Within ML-r²SCAN, a neutral missing O atom in Ba₃TiO₅ [P2₁] (O-rich chemical potentials) is found to have a formation energy of 5.90 eV.
Within ML-r²SCAN, a neutral missing N atom in Ti₂SnN [P6₃/mmc] (N-rich chemical potentials) is found to have a formation energy of 4.01 eV.
Within ML-r²SCAN+rVV10, a neutral missing Li atom in K₂LiAs [Cmcm] (Li-rich chemical potentials) is found to have a formation energy of 1.65 eV.
Within ML-r²SCAN, a neutral missing Al atom in LuGaAl [P-62m] (Al-rich chemical potentials) is found to have a formation energy of 0.95 eV.
Within ML-GGA-PBEsol, a neutral missing N atom in Ni₃SrN [Pm-3m] (N-rich chemical potentials) is found to have a formation energy of 1.50 eV.
A neutral missing Ni atom in Sc₁₃Ni₄Te₆ [P2/m] (Ni-rich chemical potentials) was studied in ML-r²SCAN+rVV10, where its formation energy equals 1.35 eV.
Within ML-r²SCAN+rVV10, a neutral missing As atom in La₄SiAs₂Te [P2/m] (As-rich chemical potentials) is found to have a formation energy of 3.69 eV.
Within ML-r²SCAN, a neutral missing Nb atom in niobium disilicide [P6₂22] (Nb-rich chemical potentials) is found to have a formation energy of 4.08 eV.
Within ML-r²SCAN, a neutral missing Si atom in ZrSiB [Pnma] (Si-rich chemical potentials) is found to have a formation energy of 0.58 eV.
A neutral O vacancy in Ta9VO25 [I-4] (O-rich) was studied in ML-r²SCAN+U, where its formation energy equals 4.45 eV.
A neutral missing O atom in GaPaO₄ [P2/c] (O-rich chemical potentials) was studied in ML-r²SCANh, where its formation energy equals 5.18 eV.
A neutral monovacancy in bcc chromium (Cr-rich chemical potentials) was studied in ML-r²SCAN, where its formation energy equals 2.87 eV.
A neutral missing S atom in Y₂ZrS₅ [Pnma] (S-rich chemical potentials) was studied in ML-r²SCAN, where its formation energy equals 3.50 eV.
Within ML-r²SCAN, a neutral O vacancy in TbHO [F-43m] (O-rich) is found to have a formation energy of 6.72 eV.
A neutral missing O atom in Sm₂ZnTiO₆ [P2₁/c] (O-rich chemical potentials) was studied in ML-r²SCAN, where its formation energy equals 5.68 eV.
A neutral missing Ni atom in In₂NiPt₃ [Pmmn] (Ni-rich chemical potentials) was studied in ML-r²SCAN, where its formation energy equals 0.45 eV.
Within ML-r²SCAN, a neutral missing Mg atom in Tl₂Mg₃Te₄ [Pnma] (Mg-rich chemical potentials) is found to have a formation energy of 3.15 eV.
Within ML-r²SCAN, a neutral Y vacancy in YZrB4 [Pbam] (Y-rich) is found to have a formation energy of 4.91 eV.
A neutral missing O atom in BaMn₆O₁₂ [P4/n] (O-rich chemical potentials) was studied in ML-r²SCAN, where its formation energy equals 2.39 eV.
Within ML-r²SCAN, a neutral missing La atom in LaCoGa [Pnma] (La-rich chemical potentials) is found to have a formation energy of 2.44 eV.
A neutral missing Nb atom in Nb₅CuB₃ [P3m1] (Nb-rich chemical potentials) was studied in ML-r²SCAN, where its formation energy equals 3.48 eV.
Within ML-r²SCAN, a neutral missing N atom in Mg₂InNbN₄ [Pmn2₁] (N-rich chemical potentials) is found to have a formation energy of 3.33 eV.
Within ML-r²SCAN, a neutral missing O atom in magnesium molybdate [P-1] (O-rich chemical potentials) is found to have a formation energy of 4.86 eV.
A neutral Mn vacancy in Li2MnSiO4 [Pmn21] (Mn-rich) was studied in ML-r²SCAN, where its formation energy equals 4.55 eV.